According to ML-r2SCAN meta-GGA, SrHg$_{7}$Zn$_{8}$S$_{16}$ (space group No. 1) (remark: without LO-TO splitting) has a highest Γ-point phonon frequency of 334 cm⁻¹.
At the ML-r2SCAN meta-GGA level, Zr12SnTa2W2O36 (space group C2) (remark: without LO-TO splitting) shows a highest Γ-point phonon frequency of 853 cm⁻¹.
At the ML-r2SCAN meta-GGA level, Ca$_{2}$PdAlO$_{6}$ (space group No. 14) (remark: without LO-TO splitting) shows a highest Γ-point phonon frequency of 705 cm⁻¹.
According to ML-r2SCAN meta-GGA, CaSrPtO$_{3}$ (space group No. 12) (remark: without LO-TO splitting) has a highest Γ-point phonon frequency of 666 cm⁻¹.
According to ML-r2SCAN meta-GGA, DyAuO$_{2}$ (space group No. 111) (remark: without LO-TO splitting) has a highest Γ-point phonon frequency of 643 cm⁻¹.
At the ML-r2SCAN+rVV10 level, Yb(OH)2Br (space group Pnma) (remark: without LO-TO splitting) shows a highest Γ-point phonon frequency of 3775 cm⁻¹.
At the ML-r2SCAN meta-GGA level, PdRu$_{2}$Pt$_{3}$F$_{18}$ (space group No. 11) (remark: without LO-TO splitting) shows a highest Γ-point phonon frequency of 667 cm⁻¹.
According to ML-r2SCAN+rVV10, CsMgCl3 (space group Cmmm) (remark: without LO-TO splitting) has a highest Γ-point phonon frequency of 323 cm⁻¹.
At the ML-r2SCAN+rVV10 level, Ag$_{2}$SiTeS$_{4}$ (space group No. 1) (remark: without LO-TO splitting) shows a highest Γ-point phonon frequency of 532 cm⁻¹.
According to ML-r2SCAN meta-GGA, InTiNbO6 (space group P1) (remark: without LO-TO splitting) has a highest Γ-point phonon frequency of 819 cm⁻¹.
At the ML-r2SCAN+rVV10 level, Bi$_{2}$Te$_{2}$Se (space group No. 11) (remark: without LO-TO splitting) shows a highest Γ-point phonon frequency of 161 cm⁻¹.
At the ML-r2SCANh level, BeSnAs$_{2}$ (space group No. 122) (remark: without LO-TO splitting) shows a highest Γ-point phonon frequency of 537 cm⁻¹.
At the ML-r2SCAN+U level, AgCoPdO4 (space group Imma) (remark: without LO-TO splitting) shows a highest Γ-point phonon frequency of 638 cm⁻¹.
At the ML-r2SCAN meta-GGA level, RuNa2F6 (space group No. 136) (remark: without LO-TO splitting) shows a highest Γ-point phonon frequency of 620 cm⁻¹.
At the ML-r2SCAN+U level, CaLaNiFeN$_{6}$ (space group No. 7) (remark: without LO-TO splitting) shows a highest Γ-point phonon frequency of 1423 cm⁻¹.
According to ML-r2SCAN+rVV10, Sr8PaSe3N5 (space group R-3c) (remark: without LO-TO splitting) has a highest Γ-point phonon frequency of 541 cm⁻¹.
According to ML-r2SCAN+rVV10, KScGe4Se7 (space group F-43m) (remark: without LO-TO splitting) has a highest Γ-point phonon frequency of 278 cm⁻¹.
At the ML-r2SCANh level, ScAl$_{7}$P$_{8}$ (space group No. 216) (remark: without LO-TO splitting) shows a highest Γ-point phonon frequency of 461 cm⁻¹.
At the ML-r2SCAN+rVV10 level, RbSmTe$_{2}$ (space group No. 166) (remark: without LO-TO splitting) shows a highest Γ-point phonon frequency of 146 cm⁻¹.
According to ML-r2SCAN+rVV10, Rb$_{2}$Se$_{5}$ (space group No. 12) (remark: without LO-TO splitting) has a highest Γ-point phonon frequency of 261 cm⁻¹.
According to ML-PBEsol+U, Ni$_{3}$IrO$_{4}$ (space group No. 221) (remark: without LO-TO splitting) has a highest Γ-point phonon frequency of 556 cm⁻¹.
According to ML-r2SCAN+rVV10, Sr3Au3Si4 (space group I-43d) (remark: without LO-TO splitting) has a highest Γ-point phonon frequency of 338 cm⁻¹.
At the ML-r2SCAN meta-GGA level, Na$_{7}$Lu$_{2}$PH$_{2}$O$_{10}$ (space group No. 187) (remark: without LO-TO splitting) shows a highest Γ-point phonon frequency of 2836 cm⁻¹.
According to ML-r2SCAN meta-GGA, SrIr$_{2}$Si$_{2}$ (space group No. 189) (remark: without LO-TO splitting) has a highest Γ-point phonon frequency of 435 cm⁻¹.